Estimates for ideal, clean interfaces

When Pmmn RuB2(110) on Pnnm RuAs2(001) is calculated with estimated r2SCAN+rVV10 (remark: this method failed a lab check: work of separation), the work of interfacial separation is 2.97 J/m². When P213 FeSi(100) on I-43m Ca4Al6O13(100) is calculated with estimated r2SCAN+rVV10, the work of interfacial separation is 1.4 J/m². We ran estimated r2SCAN+rVV10 on Nb(110) on CaCO3(10−14) (calcite structure) (remark: this method failed a lab check: a work of adhesion's change between two substrates) and found that its work of separation (WoS) is 0.95 J/m². When YZn(110) [Pm$\bar{3}$m]/SrZrO$_3$(001) [Pnma] is calculated with estimated r2SCAN+rVV10 (remark: this method failed a lab check: work of separation), the work of interfacial separation is 1.53 J/m². When Ir(001) bonded to TiSi-terminated Ti$_5$Si$_3$(0001) (Mn5Si3 structure) is calculated with estimated r2SCAN+rVV10 (remark: this method has passed no lab check, and failed one on pairs that react), the work of separation (WoS) is 5.4 J/m². When R-3m RbTbS2(10-14) on Pm-3m SrZrO3(110) is calculated with estimated r2SCAN+rVV10, the work of interfacial separation is 0.89 J/m². We ran estimated r2SCAN+rVV10 on P4/mmm PdHg(111) on Fm-3m Yb(111) and found that its work of interfacial separation is 2.83 J/m². When V$_3$B$_2$(110) [P4/mbm]/PdCoO$_2$(01$\bar{1}$2) [R$\bar{3}$m] is calculated with estimated r2SCAN+rVV10, the work of interfacial separation is 4.37 J/m².